Neural-network predictions for possibly hypothetical materials (not first-principles results)

ML-r2SCAN meta-GGA predicts that Al9Cr2Ga3V4 (P6, No. 168) has an elastic anisotropy index Aᵁ of 0.098.
ML-r2SCAN meta-GGA gives Ho2In2Ir3 (R-3m, No. 166) an elastic anisotropy index Aᵁ of 0.61.
ML-r2SCAN meta-GGA gives AlLaSr4 (P4/mmm, No. 123) an elastic anisotropy index Aᵁ of 0.84.
ML-r2SCAN meta-GGA predicts that Hf8Ti4W12Zn3 (I4/mmm, No. 139) has an elastic anisotropy index Aᵁ of 0.241.
ML-r2SCAN meta-GGA gives Ge2Mn3Sn (P6/mmm, No. 191) an elastic anisotropy index Aᵁ of 0.138.
ML-r2SCAN meta-GGA gives C3Ge6Hf5S3Th3 (P1, No. 1) an elastic anisotropy index Aᵁ of 0.161.
ML-r2SCAN meta-GGA predicts that Sc5ZrIn6 (Immm) has an elastic anisotropy index Aᵁ of 0.73.
ML-r2SCAN meta-GGA gives CrN5Zr4 (I4/m, No. 87) an elastic anisotropy index Aᵁ of 0.185.
ML-r2SCAN+U gives BaCoGeO5 (C2/c, No. 15) an elastic anisotropy index Aᵁ of 3.1.
ML-r2SCAN meta-GGA predicts that CoYZn (Pnma, No. 62) has an elastic anisotropy index Aᵁ of 0.79.
ML-r2SCAN meta-GGA gives RaSr2F6 (I4/mmm) an elastic anisotropy index Aᵁ of 0.194.
ML-r2SCAN+rVV10 predicts that Ti2Ni3Bi3 (Fddd) has an elastic anisotropy index Aᵁ of 0.82.